{"formula": "TiMgSi", "sg": "Pnma, orthorhombic", "xc": "ML-r²SCAN", "specific isochoric heat capacity c_v at T = 298 K [J/g·K]": 0.653}
{"formula": "Si12H8MnS2O4", "sg": "C2/c, monoclinic", "xc": "ML-r2SCAN+rVV10", "specific isochoric heat capacity c_v at T = 298 K [J/g·K]": 0.821}
{"formula": "Cr6Ni9Ge2W9O3", "sg": "Fmm2", "xc": "ML-r²SCAN", "specific isochoric heat capacity c_v at T = 298 K [J/g·K]": 0.240}
{"formula": "Ac3BSe6", "sg": "Cmc21, orthorhombic", "xc": "ML-r²SCAN", "specific isochoric heat capacity c_v at T = 298 K [J/g·K]": 0.206}